Surrogate-model predictions

P63/mmc Cd (10-11)/F-43m AlSb (110) by ML-estimated r2SCAN+rVV10 (remark: this method failed a lab check: work of separation) => work of separation 0.94 J/m²
I4/mmm VNi3 (101)/P6422 TaSi2 (10-10) by ML-estimated r2SCAN+rVV10 => work of separation 5.13 J/m²
Pmn21 Cu2HgSiSe4 (110)/I41/amd TbAsO4 (110) by ML-estimated r2SCAN+rVV10 => work of separation 0.47 J/m²
Pm-3m NbRh3 (111)/C2/c CaGa4O7 (100) by ML-estimated r2SCAN+rVV10 (remark: this method failed a lab check: work of separation) => work of separation 2.5 J/m²
Fm-3m NiSi2 (110)/Cmcm ZrSi2 (021) by ML-estimated r2SCAN+rVV10 => work of separation 2.13 J/m²
P63/mmc AuSn (0001)/P-3m1 CaI2 (0001) by ML-estimated r2SCAN+rVV10 (remark: this method failed a lab check: work of separation) => work of separation 0.28 J/m²
Fm-3m TaC (100)/P63/mmc Dy (10-11) by ML-estimated r2SCAN+rVV10 => work of separation 2.76 J/m²
I4/mmm In (001)/I4/mmm NbPd3 (112) by ML-estimated r2SCAN+rVV10 => work of separation 2.55 J/m²
Fm-3m Cs2SnCl6(111) on P-3m1 La2O2S(0001) by ML-estimated r2SCAN+rVV10 => work of separation 0.37 J/m²
Sc (0001) on top of ZnGa2O4 (001) by ML-estimated r2SCAN+rVV10 (remark: this method failed a lab check: a work of adhesion's change between two substrates) => work of separation 3.22 J/m²
P42/mnm GeO2(100) on I41/amd Mg2NF(001) by ML-estimated r2SCAN+rVV10 => work of separation 1.06 J/m²
P63/mmc NiSb (10-10)/R-3c InF3 (01-12) by ML-estimated r2SCAN+rVV10 (remark: this method failed a lab check: work of separation) => work of separation 0.63 J/m²
Pm-3m ScPt (110)/P-3m1 SrMg2Sb2 (10-11) by ML-estimated r2SCAN+rVV10 (remark: this method failed a lab check: work of separation) => work of separation 1.35 J/m²
P63/mmc Zr (0001)/R-3m Ba3P2O8 (0001) by ML-estimated r2SCAN+rVV10 (remark: this method failed a lab check: work of separation) => work of separation 0.76 J/m²
P63/mmc Os(0001) on Fm-3m PbTe(111) by ML-estimated r2SCAN+rVV10 (remark: this method failed a lab check: work of separation) => work of separation 1.1 J/m²
Pm-3n Mo3Ga (100)/Pm-3n Nb3Pt (110) by ML-estimated r2SCAN+rVV10 => work of separation 4.93 J/m²